Surrogate-model predictions

Calculations on Cmcm Hf3AlN(010) on Fd-3m LaNi2(110) with ML-r2SCAN+rVV10 yield a work of interfacial separation of 3.72 J m-2.

Calculations on I4/mcm Zr2Ni(101) on Fm-3m NiSi2(111) with ML-r2SCAN+rVV10 yield a work of interfacial separation of 4.11 J m-2.

Calculations on a film of tungsten carbide (10-10) on MnPd (001) with ML-r2SCAN+rVV10 yield a work of interfacial separation of 5.11 J m-2.

Calculations on P63/mcm Zr5Ge3(10-10) on Pm-3m YPd3(100) with ML-r2SCAN+rVV10 yield a work of interfacial separation of 3.99 J m-2.